Rough figures, taken from calculations and perturbed at random

GaN in P63mc, interstitial Ni diffusion, wurtzite, charge +2, unpaired electrons: 2
functional: approximate r2SCAN
migration enthalpy (within the (0 0 1) plane): 1.53 eV

c-Si, Ge substituting for Si next to a V_Si vacancy
functional: approximate HSE06
0/-1 level, VBM-referenced: 0.87 eV

bulk 2H-WS2, vacancy of W next to a vacancy of W
functional: approximate HSE06
remark: v_W–v_W(-2) may not be converged
binding energy (positive if they attract) (v_W(-1) + v_W(-1) → v_W–v_W(-2)): 1.66 eV

monoclinic ZrO2 in P21/c, Cl_O-Nb_Zr pair
functional: approximate HSE06
transition level above valence band (+2/+1): 3.57 eV

Al2O3 in C2/m, La on Al moving with a neighbouring V_Al in charge state -3, θ-phase
functional: approximate HSE06
remark: The r2SCAN search in the smaller supercell gave a path whose top lies 0.3 eV above this path's highest saddle in that same cell
migration barrier (along [0 1 0]): 2.8 eV

ZnSe in F-43m, argon migration by the interstitial mechanism, zinc-blende, charge 0
functional: approximate r2SCAN
hopping barrier for long-range diffusion (in all three dimensions): 0.61 eV

4H-SiC, complex of magnesium substituting for silicon and a carbon interstitial
functional: approximate HSE06
remark: Mg_Si–C_i can rearrange into a lower defect
binding energy of the complex formed via Mg_Si(-1) + C_i(+1) → Mg_Si–C_i(0): 2.57 eV

alpha-quartz SiO2, Mg-on-Si substitution paired with a single Al atom replacing Si at nearest-neighbour distance
functional: approximate HSE06
remark: Al_Si–Mg_Si(-3) may not be converged
equilibrium binding energy at the conduction band's bottom: -2.4 eV

ZnO, F interstitial [-1], wurtzite
functional: approximate r2SCAN
activation energy for migration (within the (0 0 1) plane): 1.01 eV

GaAs, W(i) [0], zinc-blende
functional: approximate r2SCAN
remark: At the highest saddle the closed shell isn't the lowest electronic state; If the spin changes on the way, to 2 unpaired electrons, the barrier in r2SCAN in the smaller cell could be as low as 1.54 eV
rate-limiting migration barrier (in all three dimensions): 2.17 eV

β-Ga2O3 in C2/m, substitutional S on the O site immediately neighbouring substitutional Mg on the Ga site
functional: approximate HSE06
charge-conserving binding energy for Mg_Ga(-1) + S_O(0) → Mg_Ga–S_O(-1): -0.76 eV

anatase TiO2, N occupying one O site in the first coordination shell of H at an interstitial site
functional: approximate HSE06
binding energy (positive if they attract) (between neutral defects): 2.91 eV